Surrogate-model predictions

According to surrogate r2SCAN+rVV10, Mo3Si(111) (Pm-3n) covered by Mo2C(101) (Pbcn) has an interfacial work of separation of 5.16 J/m^2.

According to surrogate r2SCAN+rVV10, P63/mmc AuSn(0001) on P63/mmc Nb4AlC3(0001) has an interfacial work of separation of 3.42 J/m^2.

According to surrogate r2SCAN+rVV10, Pm-3m TbMg(100) on Fd-3m ZnFe2O4(100) (remark: this method failed a lab check: work of separation) has an interfacial work of separation of 4.45 J/m^2.

According to surrogate r2SCAN+rVV10, Pm(0001) (P63/mmc) covered by TaC(100) (Fm-3m) has an interfacial work of separation of 2.53 J/m^2.

According to surrogate r2SCAN+rVV10, Hf2Si(101) (I4/mcm) covered by PtSe2(0001) (P-3m1) has an interfacial work of separation of 1.8 J/m^2.

According to surrogate r2SCAN+rVV10, Fm-3m TaN(100) on Cmcm SrSn(010) has an interfacial work of separation of 0.84 J/m^2.

According to surrogate r2SCAN+rVV10, LaAlO3(10-14) (R-3c) covered by HoHg(100) (Pm-3m) (remark: this method failed a lab check: work of separation) has an interfacial work of separation of 2.22 J/m^2.

According to surrogate r2SCAN+rVV10, ZnGa2Te4(100) (I-4) covered by CsCl(110) (Pm-3m) has an interfacial work of separation of 0.18 J/m^2.

At the surrogate r2SCAN+rVV10 level, MgBe2N2(0001) (P-3m1) covered by MgCu2(111) (Fd-3m) (remark: this method failed a lab check: work of separation) shows an interfacial work of separation of 1.44 J/m^2.

At the surrogate r2SCAN+rVV10 level, BaAgP(10-10) (P63/mmc) covered by Al(111) (Fm-3m) (remark: this method failed a lab check: work of separation) shows an interfacial work of separation of 0.91 J/m^2.

At the surrogate r2SCAN+rVV10 level, RbNdS2(10-14) (R-3m) covered by Ni3C(11-23) (R-3c) (remark: this method failed a lab check: work of separation) shows an interfacial work of separation of 1.34 J/m^2.

According to surrogate r2SCAN+rVV10, P-6m2 NbN(10-12) on Fm-3m Ag(111) has an interfacial work of separation of 2.58 J/m^2.

According to surrogate r2SCAN+rVV10, Hf(0001) on K-ended KMgF3(001) (cubic perovskite structure) (remark: this method failed a lab check: a work of adhesion's change between two substrates) has an interfacial work of separation of 0.56 J/m^2.

At the surrogate r2SCAN+rVV10 level, FeRh(100) (Pm-3m) covered by MgAg(100) (Pm-3m) shows an interfacial work of separation of 2.9 J/m^2.

According to surrogate r2SCAN+rVV10, Im-3m Ta(110) on R-3m RbLaSe2(10-14) (remark: this method failed a lab check: work of separation) has an interfacial work of separation of 1.23 J/m^2.

According to surrogate r2SCAN+rVV10, TaRu(101) (P4/mmm) covered by Nb5B6(010) (Cmmm) has an interfacial work of separation of 4.54 J/m^2.

At the surrogate r2SCAN+rVV10 level, Ti(0001) bonded to OsO2(110) (remark: this method has passed no lab check, and failed one on pairs that react) shows an interfacial work of separation of 6.44 J/m^2.

According to surrogate r2SCAN+rVV10, PaAs2(001) (P4/nmm) covered by Ho(0001) (P63/mmc) has an interfacial work of separation of 2.55 J/m^2.

According to surrogate r2SCAN+rVV10, Cs(111) (Im-3m) covered by Au(111) (Fm-3m) has an interfacial work of separation of 0.98 J/m^2.

According to surrogate r2SCAN+rVV10, BiInO3(100) (Pna21) covered by BeTe(110) (F-43m) has an interfacial work of separation of 1.65 J/m^2.

At the surrogate r2SCAN+rVV10 level, Fe4N(110) (Pm-3m) covered by TiIr3(110) (Pm-3m) shows an interfacial work of separation of 6.39 J/m^2.

According to surrogate r2SCAN+rVV10, RbYS2(0001) (R-3m) covered by LaOBr(001) (P4/nmm) has an interfacial work of separation of 0.2 J/m^2.

According to surrogate r2SCAN+rVV10, La2O2Se(01-11) (P-3m1) covered by PtSe2(0001) (P-3m1) (remark: this method failed a lab check: work of separation) has an interfacial work of separation of 0.43 J/m^2.

According to surrogate r2SCAN+rVV10, InTe(111) (Fm-3m) covered by CoSi2(110) (Fm-3m) has an interfacial work of separation of 1.6 J/m^2.

According to surrogate r2SCAN+rVV10, Ti2InN(0001) (P63/mmc) covered by LaGa2(0001) (P6/mmm) has an interfacial work of separation of 3.91 J/m^2.

At the surrogate r2SCAN+rVV10 level, Fd-3m MgCu2(100) on Pm-3m Pd3Sn(100) shows an interfacial work of separation of 3.29 J/m^2.

According to surrogate r2SCAN+rVV10, CuGaS2(101) (I-42d) covered by MgB2(0001) (P6/mmm) (remark: this method failed a lab check: work of separation) has an interfacial work of separation of 1.59 J/m^2.

According to surrogate r2SCAN+rVV10, AgInO2(01-12) (R-3m) covered by Pd13Te3(100) (Fd-3m) (remark: this method failed a lab check: work of separation) has an interfacial work of separation of 1.48 J/m^2.

At the surrogate r2SCAN+rVV10 level, BeSe(110) (F-43m) covered by Fe(110) (Im-3m) (remark: this method failed a lab check: work of separation) shows an interfacial work of separation of 1.49 J/m^2.

At the surrogate r2SCAN+rVV10 level, ZrRh3(110) (Pm-3m) covered by SrPd2(111) (Fd-3m) shows an interfacial work of separation of 2.4 J/m^2.

At the surrogate r2SCAN+rVV10 level, Fd-3m YNi2(100) on Pca21 ZrO2(100) (remark: this method failed a lab check: work of separation) shows an interfacial work of separation of 2.39 J/m^2.

At the surrogate r2SCAN+rVV10 level, Cu(001) bonded to Mo-terminated Mo3Si(110) (remark: this method has passed no lab check, and failed one on pairs that react) shows an interfacial work of separation of 3.93 J/m^2.